Surrogate-model predictions

P63/mmc Ti(10-10) on Cmcm SnSe(111) by ML-estimated r2SCAN+rVV10 (remark: this method failed a lab check: work of separation) → work of separation 3.3 J m⁻²
Im-3m Cs(110) on Fd-3m LuRh2(111) by ML-estimated r2SCAN+rVV10 → work of separation 1.2 J m⁻²